Predictions of a model fitted to DFT for real and hypothetical materials (not calculations).

Q: What does ML-hybrid DFT (HSE06) give for ScCuS$_{2}$ (C2/m)?
A: The predicted E$_{g}$ (direct) is 2.09 eV.

Q: What does ML-hybrid DFT (HSE06) give for Na3In9Sb3P7 (Ibam)?
A: The predicted E$_{g}$ (direct) is 0.81 eV.

Task: estimate the ML-DFT (r2SCAN) result for Nb$_{3}$PS$_{6}$ (P6$_{3}$).
Answer: predicted E$_{g}$ (direct) 0.49 eV

Task: estimate the ML-DFT (r2SCAN) result for Li$_{4}$Rb$_{3}$B$_{6}$H$_{25}$ (I23).
Answer: predicted E$_{g}$ (direct) 6.45 eV